Estimates for ideal, clean interfaces

Ti4O5(001) (I4/m)/NbAs(001) (I41md) junction by estimated r²SCAN+rVV10 -> work of interfacial separation 3.15 J/m^2
V3Ge(100) (Pm-3n)/TiGa3(112) (I4/mmm) junction by estimated r²SCAN+rVV10 -> work of interfacial separation 3.17 J/m^2
Pd(111) on SrVO3(110) (cubic perovskite structure) by estimated r²SCAN+rVV10 (remark: this method has passed no lab check, and failed one on pairs that react) -> work of separation (WoS) 1.3 J/m^2
SrTiO3(110) (Pm-3m)/BaMoO4(001) (I41/a) junction by estimated r²SCAN+rVV10 -> work of interfacial separation 0.88 J/m^2
Be(0001) in contact with molybdenum disilicide-type WSi2(101) by estimated r²SCAN+rVV10 (remark: this method has passed no lab check, and failed one on pairs that react) -> work of separation (WoS) 2.84 J/m^2
Cmcm Y3Ge4(001) on P6/mmm YSi2(11-20) by estimated r²SCAN+rVV10 -> work of interfacial separation 1.71 J/m^2
Fe(110) (Im-3m)/InP(111)B (F-43m) junction by estimated r²SCAN+rVV10 (remark: this method failed a lab check: work of separation) -> work of interfacial separation 2.85 J/m^2
R-3m CdCN2(01-12) on P41212 SiO2(001) by estimated r²SCAN+rVV10 -> work of interfacial separation 1.47 J/m^2
CaP(10-10) (P-62m)/ThOS(001) (P4/nmm) junction by estimated r²SCAN+rVV10 -> work of interfacial separation 0.88 J/m^2
SrAg5(11-21) (P6/mmm)/Ho(0001) (P63/mmc) junction by estimated r²SCAN+rVV10 -> work of interfacial separation 2.35 J/m^2
AgCu2PS4(010) (Pmn21)/BaSe3(100) (P-421m) junction by estimated r²SCAN+rVV10 -> work of interfacial separation 0.44 J/m^2
Co2Si(101) (Pnma)/Pb(111) (Fm-3m) junction by estimated r²SCAN+rVV10 -> work of interfacial separation 2.41 J/m^2